# Properties predicted by machine learning for known or invented materials (not calculations)

With ML-r2SCAN meta-GGA, we obtain for a ReSi contact to InP (100) an interface energy of 1.4 J/m^2.

With ML-r2SCAN meta-GGA, we obtain for Cr3Ge on CdTe(110) an interface energy of 1.8 J/m^2.

With ML-r2SCAN meta-GGA, we obtain for a TiSi contact to BP (110) an interface energy of 1.4 J/m^2.

With ML-r2SCAN meta-GGA, we obtain for a RhBi contact to c-BN (001) an interface energy of 5.0 J/m^2.

Calculations on a TiB2 contact to Ge (110) with ML-r2SCAN meta-GGA yield an interface energy of 2.1 J/m^2.

With ML-r2SCAN meta-GGA, we obtain for a Rh3Te2 contact to diamond (110) an interface energy of 4.2 J/m^2.

With ML-r2SCAN meta-GGA, we obtain for a NiBi2 contact to InAlP2 (110) an interface energy of 0.5 J/m^2.

With ML-r2SCAN meta-GGA, we obtain for a Ti3AlC2 contact to Cd2SeTe (110) an interface energy of -0.9 J/m^2.

Calculations on an AuAl2 contact to Ge (110) with ML-r2SCAN meta-GGA yield an interface energy of 0.9 J/m^2.

Calculations on an AuSn contact to AlN (10-10) with ML-r2SCAN meta-GGA yield an interface energy of 1.9 J/m^2.

With ML-r2SCAN meta-GGA, we obtain for Fe on Cd2SeTe(110) an interface energy of 3.3 J/m^2.

With ML-r2SCAN meta-GGA, we obtain for V3Ir on GaSb(001) an interface energy of 1.3 J/m^2.

Calculations on a Ta2B contact to InAlP2 (110) with ML-r2SCAN meta-GGA yield an interface energy of 1.2 J/m^2.

With ML-r2SCAN meta-GGA, we obtain for an Yb contact to Ge (111) an interface energy of -1.7 J/m^2.

With ML-r2SCAN meta-GGA, we obtain for a Sc5Sn3 contact to SiGe (110) an interface energy of -0.1 J/m^2.

Calculations on an AuSn contact to AlGaAs2 (001) with ML-r2SCAN meta-GGA yield an interface energy of 0.7 J/m^2.